Ni(111) on TiO2-ended BaTiO3(001) (cubic perovskite structure)
functional: ML-r²SCAN+rVV10
remark: this method failed a lab check
separation work: 1.8 J/m²

Hf8ON7 (Fm-3m)
functional: ML-DFT (r2SCAN)
E_f: -2.0 eV/atom

a-In2O3-HfO2-Ga2O3 (molar ratio 66.4:27.6:6)
functional: ML-r²SCAN+rVV10
remark: a learned potential made the glass
elastic modulus: 114 GPa

In0.125Al0.875P0.25Sb0.75/In0.25Al0.75As0.75P0.25 heterojunction on GaAs(110)
functional: ML-HSE06 + SOC
remark: this method failed a lab check
barrier height for holes going from In0.125Al0.875P0.25Sb0.75 to In0.25Al0.75As0.75P0.25: 1.0 eV

a-SnO2-ZrO2-SiO2 (molar ratio 50:35:15)
functional: ML-r²SCAN+rVV10
remark: a learned potential made the glass
elastic modulus: 118 GPa

Zn0.75Cd0.25Te/In0.0625Al0.9375As0.1875Sb0.8125 heterojunction on InAs(001)
functional: ML-HSE06 + SOC
remark: this method failed a lab check
barrier height for holes going from Zn0.75Cd0.25Te to In0.0625Al0.9375As0.1875Sb0.8125: -0.2 eV

a-SiO2–La2O3–Y2O3–Ta2O5 (59.2 mol% SiO2, 26.1 mol% La2O3, 8.5 mol% Y2O3, 6.3 mol% Ta2O5)
functional: ML-DFT (r2SCAN)
remark: a learned potential made the glass
formation energy: -3.4 eV/atom

NbRh (Pmma), (001) surface
functional: ML-DFT (r2SCAN)
E_surf: 2.2 J/m²